Surrogate-model predictions for real and hypothetical materials (not simulated directly).

ML-BEEF-vdW, on RPBE's structures predicts that the (110) surface of NTc (space group Pm-3m) has a H adsorption energy (BEEF-vdW) of -0.5 eV.
ML-RPBE gives a (110) slab of Rh<sub>4</sub>V<sub>2</sub>Al<sub>4</sub>Ta<sub>2</sub>Er (space group Pmn2<sub>1</sub>, No. 31) a ΔE_N (RPBE) of -1.7 eV.
an ML model of the study of adsorption in HSE06+D4 (starting from r²SCAN+rVV10's structures) predicts that a (001) slab of CoS<sub>2</sub>O<sub>2</sub>B<sub>2</sub> (space group C2/m, No. 12) has an adsorption energy E<sub>ads</sub> of CO calculated using HSE06 with the D4 dispersion correction of -0.2 eV.
ML-r²SCAN gives a (10-11) slab of Y<sub>2</sub>Co<sub>15</sub>Cu<sub>2</sub> intermetallic (space group R-3m, No. 166) a r²SCAN adsorption energy of CH<sub>3</sub> of 0.1 eV.
ML-RPBE gives a (101) slab of HfB<sub>2</sub>O<sub>5</sub> (space group Pbcn, No. 60) an OH adsorption energy using the revised PBE functional of Hammer, Hansen and Nørskov of 1.9 eV.
an ML model of the study of adsorption in HSE06 (starting from r²SCAN's structures) predicts that a (10-12) slab of W<sub>7</sub>Te<sub>12</sub>S<sub>14</sub> (space group P3, No. 143) has a hybrid-DFT (HSE06) adsorption energy for *S of 0.0 eV.
an ML model of the study of adsorption in HSE06 (starting from r²SCAN's structures) gives the (010) surface of Sc3TiN4 (space group Cmmm) a hybrid-DFT (HSE06) adsorption energy for *H of 0.2 eV.
ML-r²SCAN predicts that the (010) surface of GdTaO4 (space group C2/c) has a r²SCAN adsorption energy of NH<sub>3</sub> of -1.0 eV.
ML-r²SCAN predicts that a (10-14) slab of Y<sub>2</sub>CN (space group R-3m, No. 166) has a r²SCAN adsorption energy of CO of -2.4 eV.
ML-RPBE gives the (107) face of Ce3Y5AuN7 (space group I4/mmm) an OH adsorption energy using the revised PBE functional of Hammer, Hansen and Nørskov of -1.8 eV.
ML-RPBE gives a (001) slab of YFe<sub>5</sub>Sn<sub>7</sub> intermetallic (space group Imm2, No. 44) a ΔE_H (RPBE) of -0.3 eV.
an ML model of the study of adsorption in HSE06 (starting from r²SCAN's structures) predicts that a (021) slab of Ni<sub>5</sub>Co<sub>3</sub> intermetallic (space group Cmmm, No. 65) has an E<sub>ads</sub> of OH (HSE06) of -0.4 eV.
ML-RPBE gives the (001) surface of Mg4Ta6Mo6NiGeB9 (space group P1) a ΔE_H (RPBE) of -0.6 eV.
an ML model of the study of adsorption in HSE06+D4 (starting from r²SCAN's structures) gives a (301) slab of magnesium vanadium fluoride MgV<sub>2</sub>F<sub>12</sub> (space group I422, No. 97) an adsorption energy E<sub>ads</sub> of CO calculated using HSE06 with the D4 dispersion correction of -0.6 eV.
an ML model of the study of adsorption in HSE06+D4 (starting from r²SCAN's structures) gives a (110) slab of Ca<sub>2</sub>Mg<sub>2</sub>Cu intermetallic (space group Cmc2<sub>1</sub>, No. 36) an adsorption energy ΔE_H calculated with HSE06+D4 of -0.6 eV.
ML-r²SCAN gives a (001) slab of HfPd<sub>3</sub> intermetallic (space group I4/mmm, No. 139) a r²SCAN adsorption energy of OOH of 2.6 eV.
ML-RPBE gives a (112) slab of nickel gold arsenide NiAu<sub>2</sub>As<sub>2</sub> (space group P4/mmm, No. 123) a ΔE_H (RPBE) of 0.1 eV.
ML-RPBE gives a (112) slab of MoNiGa<sub>2</sub> intermetallic (space group I4/mmm, No. 139) a ΔE_H (RPBE) of -0.4 eV.
ML-RPBE predicts that a (001) slab of TiFe<sub>40</sub>Ga<sub>7</sub> intermetallic (space group Cm, No. 8) has an OH adsorption energy using the revised PBE functional of Hammer, Hansen and Nørskov of -0.7 eV.
ML-RPBE gives a (103) slab of lanthanum palladium germanide LaPd<sub>2</sub>Ge<sub>2</sub> (space group I4/mmm, No. 139) a ΔE_C (RPBE) of 3.1 eV.
ML-RPBE gives a (101) slab of C<sub>9</sub>H<sub>14</sub>N<sub>2</sub>O<sub>7</sub> (space group P2<sub>1</sub>, No. 4) a ΔE_C (RPBE) of 4.6 eV.
an ML model of the study of adsorption in HSE06+D4 (starting from r²SCAN's structures) gives a (105) slab of Ni<sub>15</sub>GaAl<sub>4</sub> intermetallic (space group P4/mmm, No. 123) an adsorption energy E<sub>ads</sub> of COOH calculated using HSE06 with the D4 dispersion correction of -1.8 eV.
an ML model of the study of adsorption in HSE06 (starting from r²SCAN's structures) predicts that a (001) slab of Mg<sub>5</sub>Mn<sub>2</sub>Al<sub>5</sub>Cu<sub>4</sub> intermetallic (space group Pmmn, No. 59) has an E<sub>ads</sub> of CO (HSE06) of -0.8 eV.
an ML model of the study of adsorption in HSE06+D4 (starting from r²SCAN+rVV10's structures) predicts that the (102) surface of Ga4Sb3As (space group I-42m) has an adsorption energy ΔE_O calculated with HSE06+D4 of 0.8 eV.
ML-RPBE gives a (011) slab of Ni<sub>3</sub>Cu<sub>13</sub>Ti<sub>6</sub>LaBa<sub>3</sub> (space group Amm2, No. 38) a ΔE_S (RPBE) of -2.9 eV.
an ML model of the study of adsorption in HSE06+D4 (starting from r²SCAN's structures) predicts that a (100) slab of InCuTeO<sub>6</sub> (space group P4<sub>2</sub>nm, No. 102) has an adsorption energy E<sub>ads</sub> of NH<sub>3</sub> calculated using HSE06 with the D4 dispersion correction of -1.8 eV.
ML-RPBE predicts that a (11-21) slab of manganese palladium silicide MnPdSi (space group P-62m, No. 189) has a CO adsorption energy using the revised PBE functional of Hammer, Hansen and Nørskov of -0.9 eV.
ML-RPBE gives a (100) slab of Ni<sub>4</sub>Pd<sub>5</sub>Ag intermetallic (space group P4/mmm, No. 123) a ΔE_N (RPBE) of 0.2 eV.
ML-RPBE predicts that a (100) slab of barium copper nitride Ba<sub>6</sub>Cu<sub>2</sub>N (space group P2<sub>1</sub>/c, No. 14) has a ΔE_O (RPBE) of -2.3 eV.
ML-RPBE predicts that a (110) slab of strontium tantalum oxide Sr<sub>4</sub>Ta<sub>6</sub>O<sub>19</sub> (space group I23, No. 197) has a ΔE_H (RPBE) of 0.3 eV.
ML-RPBE predicts that a (100) slab of copper tantalum oxide Cu<sub>3</sub>TaO<sub>4</sub> (space group P-43m, No. 215) has a ΔE_H (RPBE) of 0.5 eV.
ML-RPBE predicts that a (01-18) slab of Sc<sub>4</sub>Rh<sub>2</sub>PtZn intermetallic (space group R-3m, No. 166) has a ΔE_H (RPBE) of -0.6 eV.